Compound  Symmetry  Functional  Result
Mg/Zr-doped GeO2 glass (8 cation % Mg and 5 cation % Zr)  -  an ML model of a learned potential  mass per unit volume 3.31 g/cm³
K3Po2S  #156  ML-r2SCAN+rVV10  E_form -0.93 eV/atom